Estimates for ideal, clean interfaces

Within surrogate r2SCAN+rVV10, F-43m GaSb(100) on Pnma YCuS2(100) is found to have a work of separation of 0.54 J/m².
Within surrogate r2SCAN+rVV10, Pm-3m CsPbCl3(100) on R-3m NaInSe2(10-14) is found to have a work of separation of 0.46 J/m².
Within surrogate r2SCAN+rVV10, the TaN (10-10) [P-62m]/NiSi (011) interface is found to have a work of separation of 3.92 J/m².
the PdTe2 (0001)/SnS2 (0001) interface was studied in surrogate r2SCAN+rVV10 (remark: this method failed a lab check: work of separation), where its work of separation equals 0.26 J/m².
the ZrB2 (10-11)/ScPt (111) interface was studied in surrogate r2SCAN+rVV10, where its work of separation equals 3.06 J/m².
Within surrogate r2SCAN+rVV10, the Zr (10-10)/PdCu3 (100) interface is found to have a work of separation of 3.91 J/m².
Within surrogate r2SCAN+rVV10, Fm-3m Ag(100) on Pm-3m VRh3(100) is found to have a work of separation of 3.39 J/m².
Within surrogate r2SCAN+rVV10, P63mc AlN(11-20) on P63/mmc WS2(0001) is found to have a work of separation of 0.41 J/m².